Estimates, from a fitted model

For each compound: ML-estimated bandgap [eV]; ML-estimated characteristic Debye temperature [kelvin]; ML-estimated total thermal conductivity [W m⁻¹ K⁻¹]
SrLuCu0.98Ag0.02Se3, 2.10, 220, 1.27
Li2MnS4Si, 3.36, 350, 3.02
MgSb1.92Ta0.08O6, 3.99, 600, 27.4
CdEuS4Te, 1.76, 200, 1.08
Tl0.04Cs3.96BiSbCl12, 3.00, 130, 0.344
Cl3Pr3S7Si2, 3.18, 270, 0.95
potassium bismuth selenide KBi3Se5, 0.48, 160, 0.70
Sb1.98As0.02S3, 1.72, 210, 1.14
cadmium calcium sulfide Cd0.97Ca0.03S, 2.53, 210, 7.2
Cs2Lu2FeAgSe6, 1.14, 170, 0.75
Eu0.85Ba0.15HoLiSe3, 1.99, 230, 1.38
Fe2Ga12In4S29Sn3, 2.03, 260, 1.21
CrK4O10P2, 2.51, 330, 1.65
scandium lithium thallium sulfide ScLi0.15Tl0.85S2, 1.64, 260, 1.25
P4Sr9S15, 3.32, 260, 1.32
MnSi0.85Ge0.15P2, 1.37, 420, 8.1
aluminum gallium phosphide Al0.19Ga0.81P, 2.32, 450, 28.1
C2I9Pr5, 0.90, 140, 0.76
lead gallium tin selenide Pb6Ga2SnSe11, 0.91, 170, 0.442
gallium platinum sulfide Ga0.03Pt0.97S, 1.07, 230, 13.4
Zn0.99Ga1.8Cu0.11Ge0.1O4, 3.94, 540, 6.3
AgGaS1.98O0.02, 2.68, 250, 1.10
Bi3F6S4Sb, 2.04, 200, 0.77
nickel gold iodide NiAu2I8, 0.81, 120, 0.55
LiSb2.85PbAs0.15S6, 1.59, 200, 0.64
Mo0.69W0.31S1.14Se0.86, 1.80, 270, 33.6
RuSi0.53Ge0.47, 0.19, 430, 6.8
cesium cadmium gallium selenide CsCd4Ga5Se12, 2.28, 190, 1.03
potassium platinum selenide K2PtSe2, 1.56, 190, 1.57
ClGa5S5, 2.73, 270, 2.01
Li0.5GePb1.6Bi0.15S4, 1.84, 200, 0.59
CI2, 2.55, 120, 2.90